Surrogate-model predictions

ML-r2SCAN+rVV10 gives Pm-3m RuAl(100) on Pnma LaAsTe(100) (remark: this method failed a lab check: work of separation) a work of interfacial separation of 3.13 J/m².

ML-r2SCAN+rVV10 gives the hexagonal Sr(0001)/cubic MgS(100) interface (remark: this method failed a lab check: work of separation) a work of interfacial separation of 0.75 J/m².

ML-r2SCAN+rVV10 gives the cubic GaAs(111)A/rhombohedral TlSbTe₂(0001) interface a work of interfacial separation of 0.29 J/m².

ML-r2SCAN+rVV10 gives Pm-3m MgAg(110) on Fm-3m ZrC(100) a work of interfacial separation of 1.61 J/m².

ML-r2SCAN+rVV10 gives P4/nmm BiOF(001) on R-3c LaAlO3(01-12) a work of interfacial separation of 0.87 J/m².

ML-r2SCAN+rVV10 gives the yellow TlI(010)/orthorhombic Ca₂Sn(100) interface a work of interfacial separation of 0.77 J/m².

ML-r2SCAN+rVV10 predicts that the tetragonal CuInSe₂(110)/ferroelectric orthorhombic HfO₂(110) interface has a work of interfacial separation of 0.81 J/m².

ML-r2SCAN+rVV10 gives I-4 Ni3P(110) on Fm-3m NiSi2(110) a work of interfacial separation of 2.49 J/m².

ML-r2SCAN+rVV10 gives Pnma ZrGe(001) on P-3m1 PdTe2(0001) a work of interfacial separation of 1.7 J/m².

ML-r2SCAN+rVV10 predicts that the tetragonal Pt₂Si(112)/hexagonal Tm(0001) interface has a work of interfacial separation of 4.42 J/m².

ML-r2SCAN+rVV10 predicts that the tetragonal Sn(110)/tetragonal PtS(101) interface (remark: this method failed a lab check: work of separation) has a work of interfacial separation of 1.51 J/m².

ML-r2SCAN+rVV10 gives Pm-3m YbPd(111) on P6/mmm YSi2(10-10) a work of interfacial separation of 2.89 J/m².

ML-r2SCAN+rVV10 gives Y(0001) on Ga2O3(100) (β-gallia structure) (remark: this method failed a lab check: a work of adhesion's change between two substrates) a work of separation (WoS) of 2.12 J/m².

ML-r2SCAN+rVV10 gives the trigonal TiS₂(0001)/hexagonal BeO(0001)A interface a work of interfacial separation of 0.31 J/m².

ML-r2SCAN+rVV10 gives the hexagonal MoC(10-10)/hexagonal Zr₃Al₃C₅(0001) interface a work of interfacial separation of 3.81 J/m².

ML-r2SCAN+rVV10 gives the CuZn(110)–TiO₂(101) (anatase structure) interface (remark: this method failed a lab check: a work of adhesion's change between two substrates) a work of separation (WoS) of 0.76 J/m².

ML-r2SCAN+rVV10 gives the tetragonal TiGa₃(001)/SiO₂(001) (I-42d) interface (remark: this method failed a lab check: work of separation) a work of interfacial separation of 1.9 J/m².

ML-r2SCAN+rVV10 predicts that Fm-3m Co2MnSi(111) on Pm-3n V3Sn(110) has a work of interfacial separation of 5.54 J/m².

ML-r2SCAN+rVV10 gives the tetragonal MoO₂(001)/M'-type GdTaO₄(11-1) interface (remark: this method failed a lab check: work of separation) a work of interfacial separation of 1.75 J/m².

ML-r2SCAN+rVV10 predicts that the cubic TiC(100)/tetragonal NbRu(111) interface has a work of interfacial separation of 3.49 J/m².

ML-r2SCAN+rVV10 predicts that the rhombohedral Sr₃P₂O₈(01-12)/orthorhombic Gd₃NbO₇(100) interface has a work of interfacial separation of 1.91 J/m².

ML-r2SCAN+rVV10 gives the tetragonal CoGa₃(100)/orthorhombic MoP₂(010) interface a work of interfacial separation of 1.72 J/m².

ML-r2SCAN+rVV10 predicts that the cubic CaO(100)/tetragonal K₂PdCl₄(001) interface has a work of interfacial separation of 0.4 J/m².

ML-r2SCAN+rVV10 gives the orthorhombic Sr₂PdO₃(001)/cubic AlP(111)A interface a work of interfacial separation of 1.6 J/m².

ML-r2SCAN+rVV10 gives Fm-3m Rh(111) on F-43m BAs(111)A (remark: this method failed a lab check: work of separation) a work of interfacial separation of 3.84 J/m².

ML-r2SCAN+rVV10 predicts that the tetragonal Pd₄Se(100)/cubic LaPt₂(110) interface has a work of interfacial separation of 3.25 J/m².

ML-r2SCAN+rVV10 predicts that the Sn(100)–TiSi-terminated Ti₅Si₃(0001) (Mn5Si3 type) interface (remark: this method has passed no lab check, and failed one on pairs that react) has a work of separation (WoS) of 1.79 J/m².

ML-r2SCAN+rVV10 gives Pnma CoB(001) on I41/a CaWO4(101) (remark: this method failed a lab check: work of separation) a work of interfacial separation of 1.01 J/m².

ML-r2SCAN+rVV10 predicts that the cubic Ti₂C(110)/cubic FeCo(110) interface has a work of interfacial separation of 3.5 J/m².

ML-r2SCAN+rVV10 predicts that the orthorhombic Ta₅B₆(010)/tetragonal RbN₃(001) interface (remark: this method failed a lab check: work of separation) has a work of interfacial separation of 2.16 J/m².

ML-r2SCAN+rVV10 predicts that the cubic LaPd₃(111)/hexagonal Al₅C₃N(0001) interface (remark: this method failed a lab check: work of separation) has a work of interfacial separation of 1.53 J/m².

ML-r2SCAN+rVV10 gives the La(001)–Zr-terminated Zr₂SnC(0001) (211 MAX type) interface (remark: this method has passed no lab check, and failed one on pairs that react) a work of separation (WoS) of 2.32 J/m².